Surrogate-model predictions

formula & theory & remark & result \\
\hline
ErMg(100)/Ti(10-10) interface & surrogate r²SCAN+rVV10 & - & separation work 2.83 J/m^2 \\
Pm-3n Cr3Si(111) on Cmmm Ta5B6(010) & surrogate r²SCAN+rVV10 & - & separation work 5.49 J/m^2 \\
BaZrO$_3$(110)/B$_6$P(10-11) interface & surrogate r²SCAN+rVV10 & - & separation work 2.49 J/m^2 \\
In$_2$Ge$_2$O$_7$(110)/AlP(110) interface & surrogate r²SCAN+rVV10 & - & separation work 1.81 J/m^2 \\
BiTi$_8$O$_7$(010)/TiB$_2$(0001) interface & surrogate r²SCAN+rVV10 & - & separation work 3.65 J/m^2 \\
SrSn$_2$As$_2$(0001)/GaSb(111)A interface & surrogate r²SCAN+rVV10 & this method failed a lab check: work of separation & separation work 0.83 J/m^2 \\
Nb$_3$Te$_4$(10-10)/CaO(100) interface & surrogate r²SCAN+rVV10 & this method failed a lab check: work of separation & separation work 0.91 J/m^2 \\
Rb2PtCl6 (110) on a Sr2Ta2O7 (010) substrate & surrogate r²SCAN+rVV10 & - & separation work 0.23 J/m^2 \\
Co(0001) on Al-ended Ta2AlC(0001) (211 MAX structure) & surrogate r²SCAN+rVV10 & this method has passed no lab check, and failed one on pairs that react & ideal work of separation (W$_{sep}$) 3.9 J/m^2 \\
YB$_6$(111)/BaNb$_7$O$_9$(001) interface & surrogate r²SCAN+rVV10 & - & separation work 0.94 J/m^2 \\
Nb$_2$B$_3$(010)/HfSe$_2$(0001) interface & surrogate r²SCAN+rVV10 & this method failed a lab check: work of separation & separation work 1.6 J/m^2 \\
P4/nmm BaHBr(001) on Fm-3m SrTe(100) & surrogate r²SCAN+rVV10 & - & separation work 0.64 J/m^2 \\
I41/a SrAu2O4(112) on Fm-3m SrSe(100) & surrogate r²SCAN+rVV10 & - & separation work 0.86 J/m^2 \\
Tc(0001)/Pd$_2$Ge(10-10) interface & surrogate r²SCAN+rVV10 & - & separation work 3.58 J/m^2 \\
Fd-3m Si(110) on R-3m LiRhO2(0001) & surrogate r²SCAN+rVV10 & - & separation work 0.63 J/m^2 \\
I4/mmm In(110) on P3121 BaZnO2(01-12) & surrogate r²SCAN+rVV10 & this method failed a lab check: work of separation & separation work 0.89 J/m^2 \\
F-43m SiC(110) on Pnma NaMgF3(001) & surrogate r²SCAN+rVV10 & - & separation work 2.1 J/m^2 \\
Fm-3m Ir(100) on P6/mmm YCu5(10-10) & surrogate r²SCAN+rVV10 & - & separation work 4.8 J/m^2 \\
Rb$_2$PtS$_2$(001)/ThOSe(001) interface & surrogate r²SCAN+rVV10 & - & separation work 0.39 J/m^2 \\
YMg(110)/ZrMo$_2$(110) interface & surrogate r²SCAN+rVV10 & - & separation work 3.27 J/m^2 \\
Tl2PtCl6 (111) on a CuInO2 (01-12) substrate & surrogate r²SCAN+rVV10 & - & separation work 0.74 J/m^2 \\
W$_2$B(001)/Hf(0001) interface & surrogate r²SCAN+rVV10 & - & separation work 5.33 J/m^2 \\
P6422 TaSi2(10-10) on F-43m CuCl(110) & surrogate r²SCAN+rVV10 & this method failed a lab check: work of separation & separation work 1.93 J/m^2 \\
HfSi(210)/KI(100) interface & surrogate r²SCAN+rVV10 & this method failed a lab check: work of separation & separation work 0.54 J/m^2 \\
Ni$_3$P(110)/V$_8$N(110) interface & surrogate r²SCAN+rVV10 & - & separation work 4.54 J/m^2 \\
Zr$_2$InN(0001)/Ti$_3$AlC(110) interface & surrogate r²SCAN+rVV10 & - & separation work 4.41 J/m^2 \\
CaCN$_2$(01-12)/Gd$_3$NbO$_7$(100) interface & surrogate r²SCAN+rVV10 & - & separation work 1.05 J/m^2 \\
Nb$_2$B$_3$(010)/CdZnTe$_2$(100) [zincblende (110)] interface & surrogate r²SCAN+rVV10 & this method failed a lab check: work of separation & separation work 1.91 J/m^2 \\
Li$_2$CN$_2$(101)/RhF$_3$(01-12) interface & surrogate r²SCAN+rVV10 & - & separation work 1.37 J/m^2 \\
Im-3m K(111) on P63/mmc Sm(0001) & surrogate r²SCAN+rVV10 & - & separation work 0.6 J/m^2 \\
Pt3Sn(111) on ZnO(10−10) (wurtzite structure) & surrogate r²SCAN+rVV10 & this method failed a lab check: a work of adhesion's change between two substrates & ideal work of separation (W$_{sep}$) 1.43 J/m^2 \\
ZrH$_2$(101)/Nb$_4$N$_5$(100) interface & surrogate r²SCAN+rVV10 & - & separation work 2.21 J/m^2 \\